Calculated results with some random noise added

HfO2 (space group Pca21), O atom at an interstitial site beside Si substituting for Hf
functional: approximate HSE06
remark: some electrons of Si_Hf–O_i(-4) may be the host's own
binding energy (positive if they attract) (Si_Hf(-2) + O_i(-2) → Si_Hf–O_i(-4)): 0.25 eV

wurtzite GaN, single Ga vacancy in the first coordination shell of In substituting for Ga
functional: approximate HSE06
remark: In_Ga–v_Ga(+1) can rearrange into a lower defect; In_Ga–v_Ga can rearrange into a lower defect
binding energy (positive if they attract) (In_Ga(0) + v_Ga(+1) → In_Ga–v_Ga(+1)): -0.6 eV